Output of a DFT surrogate for possibly hypothetical materials (not calculations)

Mg2Al2Se3S2 (space group P-3m1, #164) / ML-r2SCAN+rVV10 / enthalpy of formation: -1.31 eV per atom